About these data: all values are estimated by a machine-learned model of the named method and are neither calculated nor measured. Some random noise has been added.

In the case of a complex of an extra Sc atom between lattice sites and interstitial Mn at nearest-neighbour separation in Si (Fd-3m), the binding energy (neutral pair relative to its separate neutral parts, positive if bound) from estimated HSE06 is 1.3 eV.
Entry for one Zn atom in place of a host Ga atom as a nearest neighbour of Te occupying one As site in GaAs (remark: all defects neutral): estimated HSE06 defect-defect binding energy = about 1.9 eV.
The estimated r2SCAN number for the relaxed separation energy per unit area of an overlayer of Pb(111) on rock salt-type MgO(110) with 8.0e14 atoms/cm² of N at the buried interface (remark: not checked against measurements) is 0.0 J/m².
Estimated HSE06 | a single SSb2V defect in Si (Fd-3m) (remark: all defects neutral) | total cluster binding energy | 5.9 eV
Within the estimated r2SCAN approximation, the separation energy per unit area (after relaxation, impurity kept on the side that minimizes the energy) for Ag(001) in contact with Nb2O5(111) (B-type pentoxide structure) across an interface containing 11.9 atoms/nm² of S (remark: not checked against measurements) takes the value 0.1 J/m².
As for a single Na interstitial at the interface of SiGe(001) with an overlayer of amorphous Y2O3 (remark: an idealized interface; a learned potential made the glass), the segregation energy (negative when the best interface site is more stable than a site inside the semiconductor) with estimated r2SCAN comes out at -2.4 eV.
We report the estimated HSE06 neutral-state binding energy for the Mo-on-Zr substitution paired with the Co interstitial at nearest-neighbour distance in ZrO2 as 3.56 eV.
For reference, the estimated r2SCAN interface segregation energy (referenced to the dopant inside the semiconductor, negative if the best interface site attracts it) for Al substituting for Si at the buried interface of Lu3Si5-covered Si(111) (remark: an idealized interface) is -1.0 eV.
Estimated r2SCAN+rVV10 puts the relaxed separation energy per unit area for Ag(111) in contact with Al2O3(0001) (corundum structure) across an interface containing F at a dose of 2.2e14 cm^-2 (remark: this method failed a lab check: a work of adhesion's change between two substrates) at 0.9 J/m².
The estimated HSE06 defect-pair binding energy for a single Se atom replacing O and a single S atom replacing O on neighbouring sites in InGaZnO4 (remark: all defects neutral) is -0.5 eV.
Estimated HSE06 puts the defect binding energy (pair and separate parts all uncharged, positive means bound) for the first-neighbour pair formed by Ga on the Mo sublattice and the Na_i defect in bulk 2H-MoS2 at 1.3 eV.
Question: For ZnO(10-10) (wurtzite structure) coated with In(101), with 10.2 atoms of F per square nanometre at the boundary (remark: not checked against measurements), what is the interfacial work of separation (both surfaces relaxed, impurity retained by the one that binds it more strongly) in estimated r2SCAN? Answer: about 1.2 J/m².
Entry for the interface between Mo(110) and V-ended A15-type V3Si(001) containing an amount of F equivalent to 0.58 ML (remark: not checked against measurements): estimated r2SCAN relaxed separation work (lower of the values for leaving the impurity on the film or on the substrate) = about 1.2 J/m2.
